Neither calculated nor measured, every value below is a machine-learned model's estimate of what the named method would find. Some random noise has been added.

With ML-r2SCAN, the bulk-to-interface transfer energy (dopant energy at the best interface site minus that in the semiconductor) for one nitrogen atom in place of a host Ge atom at the interface of a-Al2Si2O7 on Ge(100) (remark: an idealized interface; a learned potential made the glass) is -0.9 eV.
If ML-r²SCAN+rVV10 is used for Al(001) in contact with corundum-type Al2O3(0001) across an interface containing aluminum at a dose of 6.1e14 cm^-2 (remark: this method failed a lab check: a work of adhesion's change between two substrates), the resulting impurity-modified work of separation is about 1.46 J/m2.
Here the complex binding energy (positive if bound) for neutral pair from neutral constituents for the vacancy–Ba complex (V<sub>La</sub>–Ba<sub>Al</sub>) in rhombohedral LAO is given by ML-HSE06 as 4.0 eV.
Our ML-HSE06 estimate of the binding energy Eb (neutral defects, positive if bound) for a V(Zn)-S(i) pair in cubic SeZn is 1.8 eV.
In ML-r2SCAN, the relaxed work of separation (impurity left on the energetically preferred surface) associated with a layer of W(110) on a substrate of Ti-ended Ti5Si3(0001) with 6.3 boron atoms per square nanometre sandwiched between them (remark: not checked against measurements) is 4.79 J/m2.
For the Pb(111)/MoSi2(001) interface with 2.9 atoms of sulfur per square nanometre (remark: this method has passed no lab check, and failed one on pairs that react), the work of separation after relaxation expected from ML-r²SCAN+rVV10 is about 1.0 J/m2.
For the hafnium interstitial at an interface site in the VRh/Ge(100) stack (remark: an idealized interface), the segregation energy (best interface site versus semiconductor bulk, negative values favour pile-up) at the ML-r2SCAN level of theory is -3.69 eV.
According to ML-r2SCAN, the segregation energy (final minus initial energy as the dopant leaves the semiconductor interior for the best interface site) for antimony occupying one Si site at the interface that Si(111) forms with Lu3Si5 (AlB2 type with ordered vacancies) (remark: an idealized interface) equals -0.9 eV.
Next is an adsorbed carbon atom and an extra iron atom on the monolayer in adjacent positions in the monolayer MoSe2 lattice, where ML-HSE06 puts the binding energy (cost of moving the two defects far apart, all species neutral) at 1.3 eV.
Method: ML-r2SCAN; property: film-substrate work of separation (including relaxation, with the impurity remaining on the surface where it is more stable); structure: an interface holding oxygen at 5.5 atoms per nm² between Cu(111) and corundum-type In2O3(01-12) (remark: not checked against measurements); value: 1.09 J/m2.
For Ni on Al's site next to interstitial Pd in theta-Al2O3 (C2/m), we find the ML-HSE06 binding energy (positive if they attract) (between neutral defects) to be 1.6 eV.
For the Li_i defect at the junction of PtSi and Ge(110) (remark: an idealized interface), the interfacial segregation energy at the ML-r2SCAN level of theory is -1.1 eV.
Density functional theory with ML-r2SCAN puts the relaxed work of separation (impurity left on the energetically preferred surface) for CoSi2(110) coated with Bi(0001), with manganese at a dose of 9.2e14 cm^-2 at the boundary (remark: not checked against measurements) at 1.2 J/m2.
